Estimated by a model fitted to DFT

P63/mmc Os(0001) on I41md TaAs(103) was studied in estimated r²SCAN+rVV10, where its work of separation W_sep equals 3.36 J m-2. a tetragonal Ta2Si (211)/tetragonal TiAl3 (001) junction was studied in estimated r²SCAN+rVV10, where its work of separation W_sep equals 3.83 J m-2. Within estimated r²SCAN+rVV10, an orthorhombic ZrSi2 (021)/orthorhombic La3TaO7 (001) junction (remark: this method failed a lab check: work of separation) is found to have a work of separation W_sep of 1.06 J m-2. a tetragonal SrGa4 (103)/monoclinic CuAl (001) junction was studied in estimated r²SCAN+rVV10, where its work of separation W_sep equals 2.08 J m-2. Within estimated r²SCAN+rVV10, a tetragonal CoPt (100)/cubic Al (110) junction is found to have a work of separation W_sep of 4.62 J m-2. Within estimated r²SCAN+rVV10, a tetragonal Pt2Si (101)/cubic Pt (111) junction is found to have a work of separation W_sep of 3.15 J m-2. Within estimated r²SCAN+rVV10, a rhombohedral Y2C (0001)/tetragonal PbF4 (001) junction (remark: this method failed a lab check: work of separation) is found to have a work of separation W_sep of 9.39 J m-2. Within estimated r²SCAN+rVV10, Pm-3m TmMg(110) on Pbcn W2C(010) is found to have a work of separation W_sep of 3.93 J m-2. Within estimated r²SCAN+rVV10, Fd-3m YPt2(111) on Pm-3m ScPd3(111) is found to have a work of separation W_sep of 3.42 J m-2. Within estimated r²SCAN+rVV10, a tetragonal Ta3B2 (110)/cubic CaO (100) junction (remark: this method failed a lab check: work of separation) is found to have a work of separation W_sep of 1.49 J m-2. Within estimated r²SCAN+rVV10, a trigonal PtSe2 (0001)/orthorhombic BaPd (010) junction is found to have a work of separation W_sep of 1.04 J m-2. Within estimated r²SCAN+rVV10, a cubic CaF2 (111)/tetragonal Cs2HgO2 (101) junction is found to have a work of separation W_sep of 0.18 J m-2. Within estimated r²SCAN+rVV10, a cubic PrH2 (111)/cubic Pt (100) junction is found to have a work of separation W_sep of 3.81 J m-2. Within estimated r²SCAN+rVV10, P4/mmm MnIr(112) on Fm-3m SrO(100) (remark: this method failed a lab check: work of separation) is found to have a work of separation W_sep of 1.31 J m-2. Within estimated r²SCAN+rVV10, Fm-3m YN(100) on R-3m BaTiF6(11-20) is found to have a work of separation W_sep of 0.75 J m-2. Within estimated r²SCAN+rVV10, a cubic Cu (100)/cubic BeS (110) junction (remark: this method failed a lab check: work of separation) is found to have a work of separation W_sep of 1 J m-2.